Within ML-HSE06 hybrid DFT, B on Ge's site in Sr2GaGeN [Pc] (remark: further charges may be stable) is found to have a transition level above valence band (0/-1) of 0.20 eV.

Within ML-RPBE, the (110) surface of RuGe [Pm-3m] is found to have an adsorption energy of H by RPBE of -0.08 eV.

Na2SnGeTe4 [P-1, no. 2] was studied in ML-HSE06 hybrid DFT, where its estimated band gap equals 1.15 eV.

Within an ML model of the study of adsorption in HSE06 (starting from r2SCAN's structures), the (11-20) surface of ZrTa3Nb2N6 [P-6m2] is found to have an adsorption energy of OH by HSE06 of -2.01 eV.

amorphous Ge22As8Sb19Te51 (at.%) was studied in ML-r2SCAN with HSE06's shift (remark: a learned potential made the glass; this method failed a lab check), where its estimated Tauc gap equals 0.52 eV.

A (011)-oriented surface of Mo3P [Pnma, no. 62] was studied in ML-r2SCAN meta-GGA, where its surface energy equals 2.29 J/m².

Sr3Ta6Ge4O26 [P-1, no. 2] was studied in ML-r2SCAN meta-GGA, where its mean electron mass equals 1.35 electron masses.

KSeH [P21/m, no. 11] was studied in ML-r2SCAN+rVV10, where its hole mass equals 1.40 m_e.

Within ML-HSE06 hybrid DFT, Y6Nb15Sb2Te4As3 [C2/m, no. 12] is found to have an estimated band gap of 0.00 eV.

Within ML-r2SCAN+rVV10, bilayer MgBr2 (remark: this method failed a lab check) is found to have a work of separation of 0.175 J/m².

Within ML-r2SCAN meta-GGA, Pb3Zr on amorphous SiO2 (remark: a learned potential made the glass) is found to have a unrelaxed work of separation of 0.05 J/m².

largely disordered Ni3Hf/Al2O3, with 7 O/nm² at the interface was studied in ML-r2SCAN meta-GGA (remark: a learned potential made the glass; this method failed a lab check), where its effective work function equals 4.39 eV.